formula & space group & system & functional & VBM depth below vacuum [eV] \\
\hline
SnAlF$_{7}$ & Imma, no. 74 & (010) surface plane, from the bulk band edges & ML-r2SCAN & 11.14 \\